1. LaAuGa<sub>6</sub> (P4/mmm, no. 123), (112) surface plane: ML-r²SCAN surface energy 0.8 J/m2
2. Ge<sub>2</sub>P<sub>2</sub>S<sub>6</sub> (Pc, no. 7), neutral sulfur monovacancy (V<sub>S</sub>), S-rich growth conditions: ML-r²SCAN defect formation energy 1.1 eV
3. Bi (R-3m), dilute Mn solute: ML-r2SCAN+rVV10 heat of solution from its element 1.0 eV
4. FeMo<sub>5</sub>Al<sub>6</sub> (Immm, no. 71): ML-r²SCAN shear modulus 87 GPa
5. CeYZn<sub>2</sub>As<sub>2</sub>Se<sub>2</sub> (P4mm, no. 99): ML-r²SCAN plasma frequency 1.0 eV
6. junction between AlP<sub>0.5625</sub>As<sub>0.4375</sub> and Ga<sub>0.125</sub>Al<sub>0.875</sub>As, coherently strained to (001)-oriented GaAs: ML-HSE06+SOC (remark: this method failed a lab check) electron barrier from the first layer into the second 0.3 eV
7. junction between CaTi<sub>0.75</sub>Sn<sub>0.25</sub>O<sub>3</sub> and strontium titanate, coherently strained to (001)-oriented Ba<sub>0.5</sub>Sr<sub>0.5</sub>TiO<sub>3</sub>: an ML model of a dielectric-dependent hybrid+SOC (remark: this method failed a lab check) electron barrier from the first layer into the second -0.2 eV
8. FrTl<sub>2</sub>InI<sub>6</sub> (R-3, no. 148): ML-r2SCAN+rVV10 mean electron mass 0.8 m_e
9. P-3m1 PtSe2(0001) on Fd-3m Ge(111), fit 2: ML-r2SCAN+rVV10 with HSE06 band edges (remark: this method failed a lab check) electron barrier 0.5 eV
10. Nb2RhAu2 (Immm), (010) surface: ML-RPBE adsorption energy of H by RPBE -0.4 eV
11. Fm-3m TiN(100) on P4/nmm NaMgAs(001): ML-r2SCAN+rVV10 with HSE06 band edges (remark: this method failed a lab check) electron barrier 0.4 eV
12. InAlP<sub>2</sub>(001)–TiCu interface: ML-r²SCAN interface energy -0.6 J/m²